ML estimates for known or invented materials (not calculations).

With ML-r²SCAN+rVV10, we obtain for amorphous Mg73Si14Ta13 oxide (remark: a learned potential made the glass) a Young's modulus of 120 GPa. With ML-r²SCAN+rVV10, we obtain for a-SiO2-P2O5-CaO (14.4 mol% CaO and 11.1 mol% P2O5, balance SiO2) (remark: a learned potential made the glass) a Young's modulus of 59 GPa. With ML-r²SCAN, we obtain for B24Fe69Nb7 amorphous alloy (remark: a learned potential made the glass; the modulus is about 15% above a fully relaxed glass's) a Young's modulus of 183 GPa. With ML-r²SCAN+rVV10, we obtain for a-As26In5Sb20Te49 (remark: a learned potential made the glass) a Young's modulus of 22.0 GPa. Calculations on a-HfO2-SiO2-La2O3 (37 mol% SiO2 and 8.7 mol% La2O3, balance HfO2) with ML-r²SCAN+rVV10 (remark: a learned potential made the glass) yield a Young's modulus of 101 GPa. With ML-r²SCAN+rVV10, we obtain for amorphous Zn49Al28In12Ge11 oxide (remark: a learned potential made the glass) a Young's modulus of 102 GPa. Calculations on amorphous GeO2/In2O3-doped ZnO (18.9 mol% GeO2 and 5.3 mol% In2O3) with ML-r²SCAN+rVV10 (remark: a learned potential made the glass) yield a Young's modulus of 89 GPa. Calculations on a-Ge19Nb38Te43 with ML-r²SCAN+rVV10 (remark: a learned potential made the glass) yield a Young's modulus of 48.2 GPa. With ML-r²SCAN+rVV10, we obtain for amorphous Hf85Sb12Ti3 oxide (remark: a learned potential made the glass) a Young's modulus of 141 GPa. Calculations on amorphous Al68Ge25Ba7 oxide with ML-r²SCAN+rVV10 (remark: a learned potential made the glass) yield a Young's modulus of 116 GPa. With ML-r²SCAN+rVV10, we obtain for a-Y2O3-ZrO2 (46 mol% Y2O3, balance ZrO2) (remark: a learned potential made the glass) a Young's modulus of 123 GPa. Calculations on amorphous P42H58 at 1.337 g/cm³ with ML-r²SCAN+rVV10 (remark: a learned potential made the glass) yield a Young's modulus of 18.3 GPa. With ML-r²SCAN+rVV10, we obtain for a-Ta0.77Ti0.18Nb0.05O2.41 (remark: a learned potential made the glass) a Young's modulus of 94 GPa. Calculations on amorphous Al90Mg10 oxynitride with 17% N with ML-r²SCAN+rVV10 (remark: a learned potential made the glass) yield a Young's modulus of 167 GPa. Calculations on a-Si–C (40 at.% Si and 60 at.% C, mass density 2.406 g cm⁻³) with ML-r²SCAN+rVV10 (remark: a learned potential made the glass) yield a Young's modulus of 211 GPa. Calculations on amorphous C87H13 at 2.478 g/cm³ with ML-r²SCAN+rVV10 (remark: a learned potential made the glass) yield a Young's modulus of 370 GPa.